Within ML-HSE06 hybrid DFT, interstitial O in Ni3CdO4 [Pmn21] (remark: further charges may be stable) is found to have a transition level above valence band (+1/0) of 0.47 eV.